ML-DFT (r2SCAN) predicts that paired Cd-on-Te and Te-on-Cd antisites in magnesium zinc cadmium telluride MgZn$_7$Cd$_8$Te$_{16}$ in No. 46 (charge: 0) has a swap energy ΔE$_{swap}$ for two nearby atoms of 3.66 eV. ML-DFT (r2SCAN) predicts that paired W-on-Nb and Nb-on-W antisites in strontium niobium tungsten oxide SrNbWO$_6$ in No. 62 (charge: 0) has a swap energy ΔE$_{swap}$ for two nearby atoms of -0.25 eV. ML-DFT (r2SCAN) predicts that paired W-on-Te and Te-on-W antisites in WTeO$_6$ in No. 74 (charge: 0) has a swap energy ΔE$_{swap}$ for two nearby atoms of 0.35 eV. ML-DFT (r2SCAN) predicts that paired In-on-Pt and Pt-on-In antisites in damiaoite (PtIn$_2$) (charge: 0) has a swap energy ΔE$_{swap}$ for two nearby atoms of 2.65 eV. ML-r2SCAN+rVV10 predicts that paired Ge-on-S and S-on-Ge antisites in Ge$_4$SSe$_3$ in No. 160 (charge: 0) has a swap energy ΔE$_{swap}$ for two nearby atoms of 1.43 eV. ML-DFT (r2SCAN) predicts that Pd and Nb on each other's sites in NbPd2 in I4/mmm (charge: 0) has a swap energy ΔE$_{swap}$ for two nearby atoms of 1.70 eV. ML-DFT (r2SCAN) predicts that Si and Ru on each other's sites in Sc4Ru7Si6 in Im-3m (charge: 0) has a swap energy ΔE$_{swap}$ for two nearby atoms of 1.33 eV. ML-DFT (r2SCAN) gives Ba and Hf on each other's sites in Ba2HfO4 in Pbam (charge: 0) a swap energy ΔE$_{swap}$ for two nearby atoms of 2.21 eV. ML-DFT (r2SCAN) gives Eu and Zn on each other's sites in EuZnSi in Pnma (charge: 0) a swap energy ΔE$_{swap}$ for two nearby atoms of 2.77 eV. ML-r2SCAN+rVV10 predicts that paired Ag-on-S and S-on-Ag antisites in zirconium gallium silver sulfide Zr$_4$Ga$_3$Ag$_2$S$_4$ in No. 11 (charge: 0) has a swap energy ΔE$_{swap}$ for two nearby atoms of 1.90 eV. ML-r2SCAN+U predicts that Sc and Mo on each other's sites in Sm7ScMo6O30 in R-3 (charge: 0) has a swap energy ΔE$_{swap}$ for two nearby atoms of 2.26 eV. ML-r2SCAN+rVV10 predicts that As and In on each other's sites in In8As7Sb in F-43m (charge: 0) has a swap energy ΔE$_{swap}$ for two nearby atoms of 2.79 eV.